Estimates for ideal, clean interfaces

Crystal & Theory & Remark & Work of separation W_sep [J/m^2] \\
\hline
Ag2SO4(011) (Fddd) on top of SrF2(110) (Fm-3m) & estimated r²SCAN+rVV10 & - & 0.83 \\
Rh(001) on a NiGe(111) (MnP type) substrate & estimated r²SCAN+rVV10 & this method has passed no lab check, and failed one on pairs that react & 4.26 \\